Estimates from a network trained on simulations (not first-principles results).

R-3m PdCoO2(0001) on Pmc21 InGaN2(110) [wurtzite (10-10)] by ML-r²SCAN+rVV10 with HSE06 band edges (remark: this method failed a lab check) → n-type SBH 0.09 eV
hexagonal Re (0001) deposited on hexagonal PrBr$_{3}$ (10$\bar{1}$0) by ML-r²SCAN+rVV10 with HSE06 band edges (remark: this method failed a lab check; 4f levels left out) → n-type SBH 1.11 eV
monoclinic NbAs$_{2}$ (10$\bar{1}$) deposited on cubic SrS (100), coincidence cell 2 by ML-r²SCAN+rVV10 with HSE06 band edges (remark: this method failed a lab check) → n-type SBH 2.53 eV
orthorhombic NiSi (001) deposited on tetragonal SnF$_{4}$ (001) by ML-r²SCAN+rVV10 with HSE06 band edges (remark: this method failed a lab check) → n-type SBH 0.12 eV